A fitted model's guesses for possibly hypothetical materials (not simulated directly):

According to ML-r²SCAN, non-crystalline 27.8Y<sub>2</sub>O<sub>3</sub>-49.6SiO<sub>2</sub>-22.6Ta<sub>2</sub>O<sub>5</sub> (mol%) (remark: a learned potential made the glass) has a formation energy of -3.3 eV/atom. At the ML-r2SCAN+U and HSE06 level, La<sub>4</sub>Co<sub>2</sub>GeBiO<sub>12</sub> (space group P-1) shows an electronic permittivity of 5.0. At the ML-r2SCAN with HSE06 band edges level, a praseodymium-for-gallium substitution (PrGa) in ordered Ga<sub>0.25</sub>Al<sub>0.75</sub>N (space group Pm) (remark: further charges may be stable; 4f levels left out) shows a transition level above valence band (+1/0) of 0.5 eV. At the ML-r2SCAN+rVV10 level, a TiO(001)/NbB<sub>2</sub>(0001) stack (remark: this method failed a lab check) shows a work of separation of 3.5 J/m². According to ML-r2SCAN+rVV10, non-crystalline Sb<sub>24</sub>Ge<sub>12</sub>Se<sub>57</sub>In<sub>7</sub> (remark: a learned potential made the glass) has a density of 5.0 g/cm³. At the ML-HSE06 level, a rhodium-for-oxygen substitution (RhO) in C<sub>14</sub>H<sub>14</sub>BrNO (space group P-1) (remark: further charges may be stable) shows a transition level above valence band (0/-1) of 2.9 eV. At the ML model of a dielectric-dependent hybrid with spin–orbit coupling level, β-Al1.25In0.25Ga0.5O3/β-Al1.25Ga0.75O3 on β-Al1.25In0.5Ga0.25O3(010) (remark: this method failed a lab check) shows an electron barrier from the first layer into the second of 0.5 eV. According to ML-r2SCAN with HSE06 band edges, hydrogen in an interstitial position (H<sub>i</sub>) in CdIn<sub>4</sub>P<sub>4</sub>S (space group R3m) (in the growth that favours it most) (remark: further charges may be stable) has a formation energy with Fermi level in mid gap of 1.3 eV. At the ML-HSE06 level, Cs<sub>3</sub>Ag<sub>2</sub>MnCl<sub>8</sub> (space group P-3m1) shows a predicted band gap of 0.0 eV. According to ML-HSE06 with spin–orbit coupling, In<sub>x</sub>Ga<sub>1−x</sub>As (x = 0.375)/In<sub>0.5</sub>Al<sub>0.5</sub>As<sub>0.5</sub>P<sub>0.5</sub>, (001) orientation, at the in-plane lattice constant of InP (remark: this method failed a lab check) has an electron barrier from the first layer into the second of 0.7 eV. According to ML-HSE06, N<sub>10</sub>H<sub>10</sub>O<sub>2</sub> (space group P-1) has a predicted band gap of 5.1 eV. At the ML-r2SCAN+rVV10 level, non-crystalline Al<sub>0.6</sub>Zr<sub>0.27</sub>Hf<sub>0.09</sub>Ga<sub>0.04</sub>O<sub>0.688</sub>N<sub>0.661</sub> (remark: a learned potential made the glass) shows a formation energy of -2.4 eV/atom. According to ML-r²SCAN, Sc8Ti32C9N26 (space group C2/m) has a resistivity at 300 K of 36 μΩ cm. According to ML-r2SCAN+rVV10, TlPuSe4 (space group P4/nbm) has an energy of formation of -0.9 eV per atom. At the ML model of the study of a defect (r2SCAN, against HSE06's band edges) level, a nickel-for-germanium substitution (NiGe) in Y<sub>2</sub>Ge<sub>2</sub>O<sub>7</sub> (space group Fd-3m) (remark: further charges may be stable) shows a defect's formation energy in mid-gap, under the growth that favours it of 0.5 eV. According to ML-r2SCAN+rVV10, the Tl<sub>2</sub>NiI<sub>3</sub> (010) surface (space group Cmc2<sub>1</sub>) has a surface energy of 0.2 J/m². At the ML-HSE06 level, the Bi<sub>3</sub>NiInS<sub>7</sub> (0001) surface (space group P6<sub>3</sub>) (from the bulk band edges) shows an ionization potential of 5.9 eV. According to ML-RPBE, the Fe<sub>5</sub>Sn<sub>7</sub> (110) surface (space group I4mm) has an adsorption energy of CH3 by RPBE of 0.8 eV. At the ML-r2SCAN+U level, the (001) surface of RbKAgO(NO3) (space group P-1) shows an ionization potential of 3.9 eV. According to ML-r²SCAN, RbFe<sub>3</sub>Cr<sub>2</sub>O<sub>8</sub>(OH)<sub>6</sub> (space group R-3m) has an electronic permittivity of 4.0. At the ML-HSE06 level, non-crystalline Si<sub>0.7</sub>Ti<sub>0.23</sub>La<sub>0.07</sub>O<sub>1.066</sub>N<sub>0.599</sub> (remark: a learned potential made the glass) shows a predicted gap with tail states of 3.1 eV. According to ML-r²SCAN, ScPt<sub>6</sub>Cu<sub>5</sub> (space group P2/m) has a bulk modulus of 204 GPa. According to ML-r2SCAN with HSE06 band edges, a platinum-for-titanium substitution (PtTi) in Ba<sub>8</sub>Zr<sub>7</sub>TiO<sub>24</sub> (space group P4mm) (remark: further charges may be stable) has a transition level above valence band (+1/0) of 0.9 eV. According to ML-HSE06, Dy<sub>2</sub>GeO<sub>5</sub> (space group P2<sub>1</sub>/c) (remark: 4f levels left out) has a predicted band gap of 5.6 eV.